Surrogate-model predictions (not calculations).

film of YGa6 on 3C-SiC (001); ML-r²SCAN with HSE06 band edges (remark: this method failed a lab check); Schottky barrier to the conduction band 0.41 eV
amorphous Si50Ge42Ti8 oxide; ML-r²SCAN with HSE06's shift (remark: a learned potential made the glass; this method failed a lab check); predicted Tauc bandgap Eg 5.37 eV
non-crystalline Nb–Ti–O (26.1 at.% Nb, 2.9 at.% Ti and 71 at.% O); ML-r²SCAN with HSE06's shift (remark: a learned potential made the glass; this method failed a lab check); predicted Tauc bandgap Eg 4.13 eV
NbCs3Se4 (Pnma), (001) facet, from the bulk band edges; ML-HSE06 hybrid DFT; E_vac − E_VBM 4.73 eV
SnAlAgTe4 (I-4); ML-r²SCAN+rVV10; isotopically pure average lattice thermal conductivity at 300 K (r2SCAN, BTE) 2.21 W/m-K
Hf4CO (R-3m); ML-r²SCAN+rVV10; ΔEf -1.30 eV per atom
Ge (110) (Fd-3m) covered by KErS2 (10-14) (R-3m); ML-r²SCAN+rVV10 (remark: this method failed a lab check); separation work 0.59 J/m2
Sc3LiTe4 (I4/mmm), (100) facet; ML-BEEF-vdW, on RPBE's structures; ΔE_OH* (BEEF-vdW) -1.35 eV
Rh9TmSi4 (I4/mcm), pair of Rh_Si and Si_Rh antisite defects, charge: 0; ML-r2SCAN meta-GGA; formation energy of a close antisite pair 1.99 eV
WO2 (111)–Na (110) interface; ML-r²SCAN+rVV10 (remark: this method failed a lab check); ideal work of separation (W_sep) 1.36 J/m2
non-crystalline Sn–Zn–In–Te–O (18.3 at.% Sn, 12.6 at.% Zn, 3.8 at.% In, 3.4 at.% Te and 61.8 at.% O); ML-r²SCAN with HSE06's shift (remark: a learned potential made the glass; this method failed a lab check); predicted Tauc bandgap Eg 2.39 eV
SnNH3IF (P1), (010) facet, from the bulk band edges; ML-HSE06 hybrid DFT; E_vac − E_VBM 5.58 eV
Ba3P2O8 (01-15) (R-3m) with a CdF2 (110) (Fm-3m) overlayer; ML-r²SCAN+rVV10 with HSE06 band edges; band offset VBM(CdF2) − VBM(Ba3P2O8) -2.00 eV
non-crystalline Ge–Sc–Sn–Ga–O (26.9 at.% Ge, 3.1 at.% Sc, 2.7 at.% Sn, 1.4 at.% Ga and 65.9 at.% O); ML-r2SCAN meta-GGA (remark: a learned potential made the glass); low-frequency dielectric constant 7.6
Hf3CO4 (R-3m), native C interstitial; ML-HSE06 hybrid DFT (remark: further charges may be stable); E(+/0) - E_VBM 1.10 eV
Rh2ZnSe4 (Fd-3m), F dopant on a Se site, in the growth that favours it most; ML-r²SCAN with HSE06 band edges (remark: further charges may be stable); formation energy for EF in the middle of the band gap 1.36 eV
ZnGaFeCo3O10 (Imma); ML-r²SCAN+U (remark: without LO-TO splitting); top zone-centre optical mode 721 cm-1
CuMnAs2Se6 (C2); ML-HSE06 hybrid DFT; predicted bandgap energy 0.00 eV
ZnSiP2 (zinc silicon diphosphide) (P-4m2); ML-r²SCAN+rVV10; predicted bandgap energy 0.79 eV
Ga0.9375In0.0625N/In0.3125Al0.375Ga0.3125N heterostructure on a (0001) Al0.75Ga0.25N substrate; ML-HSE06 + SOC (remark: this method failed a lab check); band offset VBM(In0.0625Ga0.9375N) − VBM(In0.3125Al0.375Ga0.3125N) -0.05 eV
non-crystalline Si–La–Mg–O (26.2 at.% Si, 7.7 at.% La, 1 at.% Mg and 65 at.% O); ML-r2SCAN meta-GGA (remark: a learned potential made the glass); ΔE_form -3.09 eV per atom
HgNi6In6Cd3Sc3 (C2), (201) facet; an ML model of the study of adsorption in HSE06 (starting from r²SCAN's structures); E_ads(S) from HSE06 -2.20 eV
SO2 (sulfur(IV) oxide) (P2_1/c), (010) facet; ML-r²SCAN+rVV10; E_vac − E_VBM 7.92 eV
amorphous Zr0.7Sn0.3O1.7 on 4H-SiC; ML-r²SCAN with hybrid band edges (remark: a learned potential made the glass; this method failed a lab check); band offset CBM(Zr0.7Sn0.3O1.7) − CBM(4H-SiC) -0.34 eV
Al (aluminium), antimony dissolved at low concentration; ML-r2SCAN meta-GGA; solution enthalpy referenced to the pure solute element 1.37 eV
Ni2Si (100) (Pnma) covered by SrHfO3 (001) (Pnma); ML-r²SCAN+rVV10 (remark: this method failed a lab check); separation work 1.94 J/m2
PuCa2KO6 (R3), (10-17) facet, from the bulk band edges; ML-HSE06 hybrid DFT; E_vac − E_VBM 6.18 eV
film of LaS on GaAs (001); ML-r²SCAN with HSE06 band edges (remark: this method failed a lab check); Schottky barrier to the conduction band 0.73 eV
Ti12Mg3C5N10 (I4/m); ML-r2SCAN meta-GGA; intrinsic resistivity at 300 K 28.6 μΩ·cm
a-SiO2/a-HfO2 interface with Ta–Ca oxide interlayer (cation ratio 75:25); ML-r2SCAN meta-GGA (remark: a learned potential made the glass; this method failed a lab check; the HfO2 is largely crystalline); Vt shift -0.316 V
Sn2LiSr2NaSe2 (F-43m); ML-r²SCAN and r²SCAN+rVV10; static dielectric constant 16.4
AgNbO3/LaAlO3 on Ba0.5Pb0.5Zr0.5Ti0.5O3(001); an ML model of a dielectric-dependent hybrid + SOC (remark: this method failed a lab check); band offset VBM(AgNbO3) − VBM(LaAlO3) 0.65 eV